Surrogate-model predictions.

We ran ML-r2SCAN+rVV10 on Li₄Ac₃Hg₂S₃Cl₁₁ (P-1) and found that its formation energy is -2.1 eV/atom.

When Mn3TeS8 (C2/m) is calculated with ML-r2SCAN+rVV10, the formation energy is -0.5 eV/atom.

When Ti₄IrC₂ (Cmcm) is calculated with ML-r²SCAN, the formation energy is -0.9 eV/atom.

When Na₂Mg₂Si₅O₁₃ (C2/m) is calculated with ML-r²SCAN, the formation energy is -2.9 eV/atom.